Crystal  Symmetry  Theory  Shear-wave speed c$_{s}$ [km s⁻¹]
RuMnCr$_{2}$  P4/mmm, No. 123  ML-r2SCAN  3.39
Sc$_{4}$Si$_{3}$  I$\bar{4}$3d, No. 220  ML-r2SCAN  4.22